Surrogate-model predictions for known or invented materials (not calculations):

With ML-r²SCAN, we obtain for Ba3Y4B3O14 (Immm) an imaginary permittivity ε″ at 633 nm of 1.
With ML-r²SCAN, we obtain for Pb6SbO8 (Fm-3m) an imaginary permittivity ε″ at 633 nm of 1.
Calculations on Zn3Al7 (C2/m) with ML-r²SCAN yield an imaginary permittivity ε″ at 633 nm of 35.
Calculations on LaIr3P (I4mm) with ML-r²SCAN yield an imaginary permittivity ε″ at 633 nm of 24.
With ML-r²SCAN, we obtain for Ir3Bi2Ge2 (C2/m) an imaginary permittivity ε″ at 633 nm of 19.
With ML-r²SCAN, we obtain for Sc19ZnCu4Sn6Pd (Cc) an imaginary permittivity ε″ at 633 nm of 16.
Calculations on Sc2PdSi3 (Pmmn) with ML-r²SCAN yield an imaginary permittivity ε″ at 633 nm of 21.
With ML-r²SCAN, we obtain for YZrPd4Ga2 (P-6m2) an imaginary permittivity ε″ at 633 nm of 8.